Output of a DFT surrogate (not first-principles results)

Within ML-DFT-r2SCAN, the interface between BePd and 3C-SiC(001) is found to have an interface energy E_int of 1.37 J/m^2.

tetragonal CuScTe2 in I-42d, #122 was studied in ML-HSE06+D3, where its ion-clamped dielectric constant equals 7.67.

The (0001) surface of NbP in P63/mmc was studied in ML-DFT-r2SCAN, where its work function equals 5.28 eV.

monoclinic MgNi10Sn3Sb15 in P2/m, #10 was studied in ML-DFT-r2SCAN, where its plasma frequency equals 3.54 eV.

a cubic VN(100)/rhombohedral Al2O3(0001) stack was studied in ML-r²SCAN+rVV10 with HSE06 band edges (remark: this method failed a lab check), where its barrier height Φ_Bn equals 4.48 eV.

Within ML-r²SCAN+rVV10, NiCoP2S6 in P-1 is found to have a m_h* of 2.78 m_0.

Within an ML model of the study of a defect (r²SCAN, against HSE06's band edges), a Ru-for-Ge substitution in monoclinic Li2GeO3 in Cc, #9 (remark: further charges may be stable) is found to have an energy of formation of the defect with the Fermi energy at the gap centre, in the growth limit that favours it of 1.94 eV.

tetragonal Ag2HgI4 in P-42m, #111 was studied in ML-r²SCAN+rVV10, where its conduction-band effective mass equals 0.252 m_0.

Within ML-r²SCAN+rVV10, amorphous Hf58La35Te7 oxide (remark: a learned potential made the glass) is found to have a Young's modulus E of 105 GPa.

A S-on-Sb antisite in monoclinic Bi3SbS6 in Pm, #6 was studied in ML-DFT-HSE06 (remark: further charges may be stable), where its charge-state transition level (+/0) referenced to the VBM equals 0.76 eV.

a-Si0.66Hf0.34O2 was studied in ML-r²SCAN+rVV10 (remark: a learned potential made the glass), where its mass density (ρ) equals 4.33 g/cm3.

The (110) surface plane of tetragonal MgPd2Ga in P4/mmm, #123 was studied in ML-BEEF-vdW, on RPBE's structures, where its E_ads(H) from BEEF-vdW equals -0.23 eV.

orthorhombic Sr3MnN3 in Cmcm, #63 was studied in ML-DFT-r2SCAN, where its conduction-band effective mass equals 1.63 m_0.

Within ML-r²SCAN with HSE06 band edges, a Mg-for-Ga substitution in rhombohedral CdGaPS in R3m, #160 (in the growth that favours it most) (remark: further charges may be stable) is found to have a defect formation energy E^f for a mid-gap Fermi level of 0.93 eV.

Within ML-DFT-r2SCAN, the (100) surface plane of monoclinic ordered Ba0.25Sr0.75SiP2 in C2/c, #15 is found to have an ionization potential of 4.10 eV.

K2CaZrSe4 in P2/m was studied in ML-HSE06 with spin-orbit coupling where it matters, over all directions, where its conduction-band effective mass equals 0.57 m_0.